A machine-learned model estimated all of the following values to approximate the stated functional; they are not calculations or measurements. Some random noise has been added.

What does surrogate HSE06 give for the interstitial trapping energy (energy before capture minus energy after, neutral charge states throughout) of the C_i defect held at a single Al2V defect in Ge? about 5.4 eV.
Checked the surrogate HSE06 pair binding energy (energy of the isolated neutral defects minus that of the neutral pair) for a pair of adjacent defects in Si (Fd-3m) comprising substitutional B on the Si site and Ta at an interstitial site and got 2.03 eV.
With the surrogate HSE06 functional, the binding energy for the Ru interstitial and Na at an interstitial site side by side in SiGe, ordered as zinc blende (the real alloy is random) (remark: all defects neutral) works out to about 1.2 eV.
For As substituting for Si with the P-on-Si substitution as its nearest neighbour in SiGe, ordered as zinc blende (the real alloy is random), surrogate HSE06 gives the association energy (energy released on pairing, with all species neutral) as 0.7 eV.
The surrogate HSE06 neutral-state binding energy for Ni on the Ge sublattice with substitutional Pt on the Ge site as its nearest neighbour in SiGe (F-43m) is -0.1 eV.
Applied to an interstitial H atom added to the dopant-decorated vacancy C4V in Si (Fd-3m), surrogate HSE06 gives the interstitial detachment energy (cost of moving the added interstitial far from the cluster, all species neutral) as 3.4 eV.
In surrogate HSE06, the interstitial detachment energy (cost of moving the added interstitial far from the cluster, all species neutral) associated with interstitial Cr attached to the vacancy-centred Mg2V cluster in Ge (Fd-3m) is about 1.80 eV.
In the case of a complex of substitutional Se and substitutional Li at nearest-neighbour separation in silicon (remark: all defects neutral), the pair binding energy from surrogate HSE06 is about 3.0 eV.
The surrogate HSE06 functional places the pair binding energy for a complex of one Sn atom in place of a host Si atom and Pd substituting for Si at nearest-neighbour separation in silicon (remark: all defects neutral) at 0.40 eV.
